Surrogate-model predictions

| Compound | Functional | Ideal work of separation [J m⁻²] |
|---|---|---|
| bcc Li(111) deposited on cubic DyH2(111) | surrogate r2SCAN+rVV10 | 1 |